The ML-estimated static dielectric constant exhibited by O3SbYb is 13.